Compound & Symmetry & System & Theory & Remark & Result \\
\hline
Al-doped Ta at 400 K & - & - & ML-r2SCAN & - & Gibbs energy of GB segregation -0.6 eV \\
Zn$_{3}$In$_{2}$GaAg$_{3}$Te$_{9}$ & Cm & - & ML-r²SCAN+rVV10 & - & valence-band hole effective mass 0.4 m_e \\
Sr$_{3}$Ni$_{3}$(AsO$_{4}$)$_{4}$ & P2$_{1}$/c & - & ML-r²SCAN+U & - & valence-band hole effective mass 20 m_e \\
PdGeSb & P4/nmm & - & ML-r2SCAN & - & α$_{V}$/3 at room temperature 14 10⁻⁶/K \\
Ba6V4ZnHgS18 & Pbcn & - & ML-r²SCAN and r²SCAN+rVV10 & - & total (electronic + ionic) dielectric constant 13 \\
Cu & Fm-3m & dilute Pt solute & ML-r2SCAN & - & enthalpy of dissolution of the solute from its elemental form -0.6 eV \\
Ia-3 Mg3P2(110) on Fd-3m Ge(100), fit 2 & - & - & ML-r²SCAN+rVV10 & this method failed a lab check & ideal work of separation (W$_{sep}$) 1.3 J m⁻² \\
a-Al$_{0.7}$Ta$_{0.3}$O$_{1.8}$/InAs gate stack & - & - & ML-r²SCAN with hybrid band edges & a learned potential made the glass; this method failed a lab check & electron tunneling barrier 3.4 eV \\